Rough figures, taken from calculations and perturbed at random.

For Ga migration by the vacancy mechanism in Ir (Fm-3m, fcc, on Ir's site, paired with a vacancy of Ir), approximate DFT-r2SCAN gives the activation energy of diffusion as about 3.95 eV.
Evaluating the segregation energy from the bulk for phosphorus incorporated in the film on the Si site surrounded by 4 Ti and 5 Si atoms (site 8) in wide sample 4 of silicon contacted with amorphous Ti0.50Si0.50 with approximate HSE06+SOC gives -0.79 eV.
Entry for the H-Cl pair (H_{i}–Cl_{S}) in cubic SZn: approximate DFT-HSE06 metastable transition level below conduction band (+1/0) = 2.88 eV.
For Mg in place of Al or Ga at the interface of Al0.25Ga0.75As on GaAs(001) (1.56×10¹⁴ per cm²), we find the approximate DFT-r2SCAN energy relative to the main interface site (in place of Ga, in the third atomic layer of GaAs) to be 0.01 eV.
For a system consisting of the O-N pair (O_{i}–N_{Ge}) in Ge, the approximate DFT-HSE06 transition level below conduction band (+1/0) is about 0.22 eV.
The short answer is that the approximate DFT-HSE06 binding energy (positive if they attract) (Fermi level at the valence band's top) for the P-C pair (P_{S}–C_{S}) in 2H-MoS2 is 0.6 eV.
